A fitted model's guesses for materials that may not exist (not simulated directly)

Task: estimate the ML-r²SCAN+rVV10 result for a bilayer of Zn₃Si₄O₁₀(OH)₂ (remark: this method failed a lab check).
Answer: work of separation 0.271 J/m²